Calculated results with some random noise added

compound & space group & system & method & pairing energy (isolated defects minus complex) for ($\mathrm{In_{Hf}}$-$\mathrm{Sc_{Hf}}$)$^{0}$ formed from $\mathrm{In_{Hf}}^{0}$ + $\mathrm{Sc_{Hf}}^{0}$ [eV] \\
\hline
monoclinic HfO2 & P21/c & In on Hf's site next to Sc on Hf's site & approximate HSE06 & 0.15 \\